Values estimated by a neural network for possibly hypothetical materials

We ran ML-DFT-r2SCAN on InMo2Se4 (R-3m) and found that its E_form is -0.60 eV atom⁻¹.
When La4IrSb (P21/m) is calculated with ML-DFT-r2SCAN, the E_form is -0.83 eV atom⁻¹.
When InGa11As8P6Au4S29 (P1) is calculated with ML-DFT-r2SCAN, the E_form is -0.44 eV atom⁻¹.
We ran ML-r2SCAN+rVV10 on Ti2MnAl2FeTe8 (Cmmm) and found that its E_form is -0.55 eV atom⁻¹.
We ran ML-HSEsol on NdHoB2N4 (R32) and found that its E_form is -1.52 eV atom⁻¹.
When ZnBeAlSi2N5 (P1) is calculated with ML-DFT-r2SCAN, the E_form is -1.24 eV atom⁻¹.
When Fr2KCrCl6 (Fm-3m) is calculated with ML-r2SCAN+U+rVV10, the E_form is -1.99 eV atom⁻¹.
We ran ML-DFT-r2SCAN on Ge5C6 (P63/mcm) and found that its E_form is 0.26 eV atom⁻¹.
We ran ML-r2SCAN+rVV10 on CuMgAlTe3 (P21/c) and found that its E_form is -0.54 eV atom⁻¹.
When Sr2IrV3Mn4 (P-4m2) is calculated with ML-DFT-r2SCAN, the E_form is -0.04 eV atom⁻¹.
When Bi8VSb7O32 (P-1) is calculated with ML-r2SCAN+rVV10, the E_form is -1.62 eV atom⁻¹.
We ran ML-r2SCAN+U on ZnMnO(PO4) (C2/c) and found that its E_form is -2.19 eV atom⁻¹.
We ran ML-r2SCAN+rVV10 on Ag4IBr2Cl (P63/m) and found that its E_form is -0.41 eV atom⁻¹.
When Sc3N2 (P-3m1) is calculated with ML-r2SCAN+rVV10, the E_form is -1.82 eV atom⁻¹.
When TlBi24In7O48 (Cm) is calculated with ML-r2SCANh, the E_form is -1.30 eV atom⁻¹.
We ran ML-DFT-r2SCAN on SrGa2(SeO3)4 (P-1) and found that its E_form is -1.48 eV atom⁻¹.